Machine-learning estimates, not calculations

estimated HSE06 predicts that a selenium–calcium defect pair (Se(O)–Ca(Hf)) in o-hafnium(IV) oxide (Pca21) has an E_bind for Ca(Hf) (q = -2) + Se(O) (q = -2) → (Ca(Hf)–Se(O)) (q = -4) (energy released on pairing) of -0.03 eV.